Rough figures, taken from calculations and perturbed at random

Formula & Symmetry & Case & Theory & Result \\
\hline
theta-aluminum oxide & - & Mg–F defect pair (Mg_Al–F_O) & approximate hybrid DFT (HSE06) & pairing energy ((F_O-Mg_Al)⁻² from F_O⁻¹ + Mg_Al⁻¹, > 0 is attractive) -0.36 eV \\
zincblende gallium arsenide & F-43m & Be–Be defect pair (Be_Ga–Be_Ga) & approximate hybrid DFT (HSE06) & pairing energy (neutral defects, > 0 is attractive) -0.43 eV \\